Estimates, from a fitted model

For each compound: ML-estimated thermal conductivity [W m⁻¹ K⁻¹]; ML-estimated melting point [K]; ML-estimated linear thermal expansion coefficient [10⁻⁶/K]
AlO6PTi is 5.1 1497 5.4
copper(II) iodide (CuI2) is 1.48 649 23.0
SrSb2F12 is 1.35 648 21.0
Sc0.59Yb1.41Si2O7 is 3.92 2138 4.2
AlS is 11.6 1374 12.0
BeGa1.977Cr0.023O4 is 11.6 1937 7.1
ClCrTe3 (space group R-3, rhombohedral) is 1.23 909 17.1
FeRbSe4Ti is 1.07 1088 21.4
Ca0.63Sr0.37F2 is 4.02 1551 19.3
Mn3P3Se9Te3Tm is 1.36 1009 11.6
Cd0.81Sr0.19F2 is 1.54 1282 19.2
Ca4LaO10Tb3 is 1.41 2196 10.5
SrLi0.8Na0.2BS3 is 1.44 1130 18.2
Br3Cs3I6Tb2 is 0.386 1015 31.7
CuNa2Si is 11.6 838 33.2
BiCsO8S2 is 1.21 998 19.4
CeIr2P2 is 5.6 1934 9.6
Mg0.5Ca0.5SiN2Sc0.02O0.03 (space group Pna21) is 7.7 1954 5.2
Sc1.12Ir0.392Pt0.588Sb0.9 is 6.9 1755 10.3
Fe5La3O12 is 4.32 1795 8.6
BeCl6Pd is 2.18 458 25.6
Cd3Ge2S7 is 1.68 1150 8.3
Ag3F7Mg2 is 1.82 1019 17.9
Cl15HfSe3Te6 is 0.64 515 27.1
Ir2MgS4 (space group Fd-3m, cubic) is 8.0 1808 6.2
Sr2Zn4Ge3As8 is 1.60 1213 11.6
Al2Sb0.96AsP0.04 is 14.6 1451 4.6
Lu2Zr5O13 is 2.72 2587 7.9
Cu6In11Sm5 (space group Cmmm, orthorhombic) is 25.0 1228 15.9
SnPb0.75Sr0.25S2 is 0.51 1080 17.9
As2.4Bi2P0.6Se9 is 0.58 779 17.0
AgS2Sm is 0.94 1502 13.4